CsK2Cl3 in #164
functional: ML-HSE06
estimated band gap: 6.38 eV

Cr in hcp Co at 550 K
functional: ML-r2SCAN
free energy of grain boundary segregation: -0.18 eV

YLiTe2 in #113
functional: ML-r2SCAN and r2SCAN+rVV10
static εr: 16.1

interface between HfPt3 and In2AsP(110)
functional: ML-r2SCAN
interface energy: 1.02 J m-2